Estimates for ideal, clean interfaces

We ran ML-r2SCAN+rVV10 on Pnma NiSi(111) on Pm-3m HoTl(100) and found that its work of separation is 3.55 J/m².
When a Cu<sub>6</sub>Sn<sub>5</sub>(110)/Cu<sub>2</sub>SiSe<sub>3</sub>(010) stack is calculated with ML-r2SCAN+rVV10 (remark: this method failed a lab check: work of separation), the work of separation is 0.95 J/m².